| formula | symmetry | method | remark | top zone-centre optical mode [cm⁻¹] |
|---|---|---|---|---|
| O₆Sc₃V | R3 | ML-r²SCAN+U | without LO-TO splitting | 658 |
| BeCa₂O₃ | Cmcm | ML-DFT-r2SCAN | without LO-TO splitting | 926 |